Estimates for ideal, clean interfaces

ML-estimated r2SCAN+rVV10 run on Cmc2_1 SrBi2Ta2O9 (100)/Fm-3m AgBr (100) interface finished: work of separation W_sep = 0.7 J/m²
ML-estimated r2SCAN+rVV10 run on Im-3m Mo(110) on I41/a BaMoO4(112) (remark: this method failed a lab check: work of separation) finished: work of separation W_sep = 1.3 J/m²
ML-estimated r2SCAN+rVV10 run on P-6m2 NbN (10-10)/Pmmn Cu3Al (021) interface finished: work of separation W_sep = 2 J/m²
ML-estimated r2SCAN+rVV10 run on Pm-3m HfRu(111) on P-3m1 SnSe2(0001) (remark: this method failed a lab check: work of separation) finished: work of separation W_sep = 2.9 J/m²
ML-estimated r2SCAN+rVV10 run on Fm-3m Ca (100)/F-43m GaP (110) interface (remark: this method failed a lab check: work of separation) finished: work of separation W_sep = 1.6 J/m²
ML-estimated r2SCAN+rVV10 run on R-3 Ba2BiSbO6 (11-20)/R-3m B6P (10-11) interface finished: work of separation W_sep = 3 J/m²
ML-estimated r2SCAN+rVV10 run on Pm-3m CsCl(110) on R-3m SrNiF6(10-10) finished: work of separation W_sep = 0.4 J/m²
ML-estimated r2SCAN+rVV10 run on interface between NiAl (110) and RuSi (110) (caesium chloride type) (remark: this method has passed no lab check, and failed one on pairs that react) finished: work of separation W_sep = 3.6 J/m²